Predictions of a model fitted to DFT for materials that may not exist (not first-principles results).

[an ML model of a dielectric-dependent hybrid+SOC] La0.5Y0.5Al0.75Sc0.25O3/PbTiO3 on PrScO3(001) (remark: this method failed a lab check): hole barrier from the first layer into the second = -1.22 eV
[ML-DFT-r2SCAN] CdSiO3 (cadmium metasilicate) (space group No. 70): electronic permittivity by r2SCAN = 3.18
[ML-DFT-r2SCAN] Cd17Ba2 (space group No. 166): formation energy = -0.21 eV per atom
[ML-DFT-r2SCAN] MoZrMnO6 (space group No. 160): electronic permittivity by r2SCAN = 5.86
[ML-DFT-HSE06] SnCdAg2S4 (space group No. 7), Ho on the Cd site (remark: further charges may be stable; 4f levels left out): transition level above valence band (+1/0) = 1.57 eV
[ML-r2SCAN with HSE06's shift] amorphous SiO2-SrO (molar ratio 78:22) (remark: a learned potential made the glass; this method failed a lab check): predicted Tauc gap = 6.53 eV
[ML-r2SCAN on a learned potential's paths] Gd2TeO6 (space group No. 14), Gd_i diffusion, ion charge: 3, path: the easiest: migration barrier = 1.48 eV
[ML-r2SCAN+rVV10] CsLiS (space group P4/nmm), (001) surface: surface energy = 0.15 J/m²
[ML-DFT-r2SCAN] MoTi4C2N3 (space group No. 194), neutral vacant N site, N-rich: formation energy = 2.04 eV
[ML-r2SCAN+rVV10 with HSE06 band edges] BaMg2Sb2(0001)/Pd3P2S8(0001): valence offset (film less substrate) = 2.28 eV
[ML-DFT-r2SCAN] ZrCo2SnB4Ru10 (space group P4/mmm), Sn and Zr on each other's sites, charge: 0: energy to exchange two nearby atoms = 0.47 eV
[ML-DFT-r2SCAN] Mg2NbN3 (space group C2/c), (110) surface: surface energy = 1.54 J/m²